ML-r2SCAN+rVV10 predicts that barium hexafluoroarsenate [P1, triclinic] has a predicted smallest valence-to-conduction band separation at the same k-point of 6.61 eV. ML-r2SCAN meta-GGA gives vanadium pentoxide [P6<sub>3</sub>/m, hexagonal] a cohesive energy per atom of 5.78 eV per atom. ML-r2SCAN+U shifted to the HSE06 gap predicts that K<sub>3</sub>CrH<sub>6</sub> [Fm-3m, cubic] has a static refractive index n(0) of 1.66. ML-r2SCAN+rVV10 predicts that Ir(001) on SrO-ended SrTiO3(001) (cubic perovskite structure) (remark: this method failed a lab check) has a work of adhesion W<sub>ad</sub> (at most 2γ_metal) of 1.29 J m⁻². ML-r2SCAN meta-GGA gives Re<sub>7</sub>Cu [P-3m1, trigonal] a N(E<sub>F</sub>) of 0.61 per eV per atom. ML-r2SCAN meta-GGA predicts that RbKZnSn [P2<sub>1</sub>/m, monoclinic] (temp. 300 K) has a percentage of κ<sub>lat</sub> carried by phonon coherences of 11.3. ML-r2SCAN+rVV10 and r2SCAN gives Rb<sub>13</sub>As<sub>3</sub>AuBr<sub>2</sub>Cl<sub>4</sub> [Pm-3m, cubic] a mean LO phonon frequency ω<sub>LO</sub> of 14.6 meV. ML-r2SCAN meta-GGA gives HfMg6Al2 [C2/m] a ρλ product along the best axis of 14.2 ×10⁻¹⁶ Ω m².